Surrogate-model predictions

trigonal MgO$_{2}$H$_{2}$ (0001)/orthorhombic BaPbO$_{3}$ (110) interface
functional: ML-predicted r²SCAN+rVV10
work of separation: 0.72 J/m²